InHf3N4 (space group Pm-3m)
functional: ML-r²SCAN+rVV10
shear modulus μ: 122 GPa